ML-r2SCAN with HSE06 band edges gives a PtTe2/AlN(0001) Schottky contact (remark: this method failed a lab check) a φBn of 1.64 eV.
ML-r2SCAN with HSE06 band edges predicts that a ZrB12/4H-SiC(0001) Schottky contact (remark: this method failed a lab check) has a φBn of 0.90 eV.
ML-r2SCAN with HSE06 band edges gives a TaV2/Cd2SeTe(001) Schottky contact (remark: this method failed a lab check) a φBn of 0.07 eV.
ML-r2SCAN with HSE06 band edges predicts that a PtBi2/H-terminated diamond(111) Schottky contact (remark: this method failed a lab check) has a φBn of 4.77 eV.
ML-r2SCAN with HSE06 band edges gives a VRh/H-terminated diamond(001) Schottky contact (remark: this method failed a lab check) a φBn of 4.50 eV.
ML-r2SCAN with HSE06 band edges gives ScNiGa2 on GaN(0001) (remark: this method failed a lab check) a φBn of 0.95 eV.
ML-r2SCAN with HSE06 band edges predicts that a LuB2/GaN(0001) Schottky contact (remark: this method failed a lab check) has a φBn of 0.94 eV.
ML-r2SCAN with HSE06 band edges gives a Ni2Ga3/β-Ga2O3(-201) Schottky contact (remark: this method failed a lab check) a φBn of 0.54 eV.
ML-r2SCAN with HSE06 band edges gives a Hf2Pd/H-terminated diamond(111) Schottky contact (remark: this method failed a lab check) a φBn of 4.64 eV.
ML-r2SCAN with HSE06 band edges gives a RhGa/Si(001) Schottky contact, with interfacial Zr (remark: this method failed a lab check) a φBn of 0.54 eV.
ML-r2SCAN with HSE06 band edges gives TiGa3 on SiGe(001) (remark: this method failed a lab check) a φBn of 0.57 eV.
ML-r2SCAN with HSE06 band edges gives a NbO/SiGe(001) Schottky contact (remark: this method failed a lab check) a φBn of 0.73 eV.
ML-r2SCAN with HSE06 band edges predicts that ScCu2Ga on In2AsP(110) (remark: this method failed a lab check) has a φBn of -0.29 eV.
ML-r2SCAN with HSE06 band edges gives NbO on Si(001), with segregated Er (remark: this method failed a lab check; 4f levels left out) a φBn of 0.31 eV.
ML-r2SCAN with HSE06 band edges gives a Mg/O-terminated diamond(110) Schottky contact (remark: this method failed a lab check) a φBn of 3.85 eV.
ML-r2SCAN with HSE06 band edges predicts that a LaS/InAlAs2(001) Schottky contact (remark: this method failed a lab check) has a φBn of 0.56 eV.